Estimates, from a fitted model

Each compound, then its ML-estimated compression modulus [GPa]
CCoCr2: 240
Co₀.₂Fe₂.₈O₄: 190
RhGe₂: 151
rhombohedral HgCs₄Cl₆ [R-3c, #167]: 12.9
Sr3Eu2O6: 102
Fe1.692Al0.3P0.0046O3: 205
orthorhombic WTaO₄ [Cmmm, #65]: 244
Mn3Al1.97Cr0.03Zr6O18: 174
cubic Nd₃Zr [Pm-3m, #221]: 39.4
Na₀.₉Li₀.₁ErO₂: 98
PdV₂SrNa₂O₈: 63
In₄GeC₄: 97
Sb0.32As1.68: 44.8
Sc₀.₅Zr₀.₅F₃.₄: 60
Ga2Re: 153
CaNa₂O₂: 72